Machine-learning estimates, not calculations

- fcc Cu(100) on tetragonal W₅Si₃(100): surrogate r²SCAN+rVV10 work of separation 2.93 J/m²
- Ba(110) on ZnTiO3(0001) (ilmenite structure): surrogate r²SCAN+rVV10 (remark: this method failed a lab check: a work of adhesion's change between two substrates) work of separation 1.76 J/m²
- trigonal Ag₂F(011̄1) on cubic BaF₂(110): surrogate r²SCAN+rVV10 (remark: this method failed a lab check: work of separation) work of separation 0.64 J/m²
- P4/mmm NbIr(101) on F-43m TaRuSb(110): surrogate r²SCAN+rVV10 (remark: this method failed a lab check: work of separation) work of separation 3.59 J/m²
- Pnnm CaCl2(110) on I-42d CuAlTe2(110): surrogate r²SCAN+rVV10 work of separation 0.36 J/m²
- β-ThCl₄(101) on cubic Rb₂O(110): surrogate r²SCAN+rVV10 work of separation 0.54 J/m²
- Be(0001)/rutile-type SiO₂(110): surrogate r²SCAN+rVV10 (remark: this method failed a lab check: a work of adhesion's change between two substrates) work of separation 0.77 J/m²
- tetragonal Zr₅Te₄(110) on rhombohedral CaPdF₆(011̄2): surrogate r²SCAN+rVV10 (remark: this method failed a lab check: work of separation) work of separation 3.29 J/m²
- cubic Laves phase YPt₂(100) on hexagonal Ru(0001): surrogate r²SCAN+rVV10 work of separation 3.52 J/m²
- P63/mmc Os(10-11) on P41212 SiO2(001): surrogate r²SCAN+rVV10 (remark: this method failed a lab check: work of separation) work of separation 2.15 J/m²
- L10 MnPt(110) on rock-salt PaN(111): surrogate r²SCAN+rVV10 work of separation 3.53 J/m²
- ZrSi2-type HfGe₂(001) on trigonal Sm₂O₂S(011̄1): surrogate r²SCAN+rVV10 (remark: this method failed a lab check: work of separation) work of separation 1.4 J/m²
- hexagonal TaSi₂(101̄0) on wurtz-stannite AgCd₂GaS₄(100): surrogate r²SCAN+rVV10 (remark: this method failed a lab check: work of separation) work of separation 1.82 J/m²
- tetragonal GeO₂(100) on chalcopyrite MgGeAs₂(110): surrogate r²SCAN+rVV10 work of separation 0.68 J/m²
- antiperovskite Ti₃AlC(100) on B₂₇-TiB(001): surrogate r²SCAN+rVV10 work of separation 5.71 J/m²
- hexagonal InGaO₃(112̄0) on tetragonal Ba₂CaWO₆(110): surrogate r²SCAN+rVV10 work of separation 2.05 J/m²
- P42/mnm RuO2(110) on Pm-3m NdZn(111): surrogate r²SCAN+rVV10 work of separation 4.11 J/m²
- α-W(110) on hexagonal YGa₂(112̄0): surrogate r²SCAN+rVV10 work of separation 3.58 J/m²
- I-42d CuAlS2(110) on P21/m ZrS3(001): surrogate r²SCAN+rVV10 work of separation 0.34 J/m²
- NiAs-type RhTe(101̄0) on tetragonal Cu₂ZnGeSe₄(101): surrogate r²SCAN+rVV10 (remark: this method failed a lab check: work of separation) work of separation 0.67 J/m²
- antiperovskite Ti₃AlC(110) on hexagonal VB₂(101̄1): surrogate r²SCAN+rVV10 work of separation 4.56 J/m²
- CsCl-type NdHg(110) on orthorhombic K₂Se₃(100): surrogate r²SCAN+rVV10 (remark: this method failed a lab check: work of separation) work of separation 1.63 J/m²
- bcc Nb(100) on α-Th(100): surrogate r²SCAN+rVV10 work of separation 2.82 J/m²
- Im-3m Ta(100) on P4/nmm InBi(001): surrogate r²SCAN+rVV10 work of separation 2.47 J/m²